Estimates from a network trained on simulations for possibly hypothetical materials

crystal; theory; remark; WF_eff [eV]
amorphous ZrO2 with a crystalline HfTi overlayer, with 4.5 O/nm² at the interface; ML-r2SCAN; "a learned potential made the glass; this method failed a lab check"; 3.49
amorphous HfO2 with a crystalline Nb3HfN4 overlayer; ML-r2SCAN; "a learned potential made the glass; this method failed a lab check"; 3.73
amorphous ZrO2 with a crystalline Cu3Pd overlayer; ML-r2SCAN; "a learned potential made the glass; this method failed a lab check"; 4.48
amorphous HfO2 with a Nb3W overlayer, with 7 O/nm² at the interface; ML-r2SCAN; "a learned potential made the glass; this method failed a lab check"; 4.18
HfW on amorphous HfSiO4; ML-r2SCAN; "a learned potential made the glass; this method failed a lab check"; 3.96
amorphous HfO2 with a crystalline WHfN2 overlayer; ML-r2SCAN; "a learned potential made the glass; this method failed a lab check"; 4.40
amorphous SiO2 with a largely disordered BaMo overlayer; ML-r2SCAN; "a learned potential made the glass; this method failed a lab check"; 2.79
largely disordered Cu3Zr on amorphous Al2O3; ML-r2SCAN; "a learned potential made the glass; this method failed a lab check"; 3.80
amorphous HfO2 with a crystalline PdZr overlayer; ML-r2SCAN; "a learned potential made the glass; this method failed a lab check"; 3.67
amorphous ZrO2 with a Ti3Pt overlayer; ML-r2SCAN; "a learned potential made the glass; this method failed a lab check"; 3.78
amorphous HfO2 with a crystalline Nb3TaC4 overlayer, with 4.5 O/nm² at the interface; ML-r2SCAN; "a learned potential made the glass; this method failed a lab check"; 3.96
amorphous Al2O3 with a CrW overlayer; ML-r2SCAN; "a learned potential made the glass; this method failed a lab check"; 4.07
amorphous ZrO2 with a C3Mn overlayer; ML-r2SCAN; "a learned potential made the glass; this method failed a lab check"; 4.20
amorphous HfO2 with a Ni3Mo overlayer, with 7 O/nm² at the interface; ML-r2SCAN; "a learned potential made the glass; this method failed a lab check"; 5.13
amorphous HfSiO4 with a Ta3Co overlayer; ML-r2SCAN; "a learned potential made the glass; this method failed a lab check"; 4.14
amorphous HfSiO4 with an Ag3Ru overlayer; ML-r2SCAN; "a learned potential made the glass; this method failed a lab check"; 4.27
amorphous HfO2 with a crystalline W3VN4 overlayer; ML-r2SCAN; "a learned potential made the glass; this method failed a lab check"; 4.36
amorphous HfO2 with a FeNi overlayer; ML-r2SCAN; "a learned potential made the glass; this method failed a lab check"; 4.26
CuTc on amorphous ZrO2; ML-r2SCAN; "a learned potential made the glass; this method failed a lab check"; 4.11
amorphous HfO2 with a CdGa overlayer; ML-r2SCAN; "a learned potential made the glass; this method failed a lab check"; 3.82
amorphous HfO2 with a crystalline Pt3Mo overlayer; ML-r2SCAN; "a learned potential made the glass; this method failed a lab check"; 4.87
amorphous ZrO2 with a crystalline TiYC2 overlayer, with 7 O/nm² at the interface; ML-r2SCAN; "a learned potential made the glass; this method failed a lab check"; 3.82
amorphous HfSiO4 with a Be3Si overlayer; ML-r2SCAN; "a learned potential made the glass; this method failed a lab check"; 3.83
amorphous ZrO2 with a crystalline NbTaN2 overlayer; ML-r2SCAN; "a learned potential made the glass; this method failed a lab check"; 3.89